{"compound": "CsScAs2Se6", "space_group": "Cm", "method": "ML-r²SCAN+rVV10", "predicted bandgap [eV]": 1.52}
{"compound": "monoclinic B₄Ni₄Ta₃W", "space_group": "No. 6", "method": "ML-r2SCAN", "G [GPa]": 179}
{"compound": "R-3 Y6WO12(11-20) on Pbca PdSe2(001)", "method": "ML-r²SCAN+rVV10", "remark": "this method failed a lab check", "work per unit area to separate the interface into two free surfaces [J/m^2]": 0.53}
{"compound": "Ca(111) on CaZrO3(001) (orthorhombic perovskite structure)", "method": "ML-r²SCAN+rVV10", "remark": "this method failed a lab check", "reversible work per unit area to separate the interface into two free surfaces [J/m^2]": 1.21}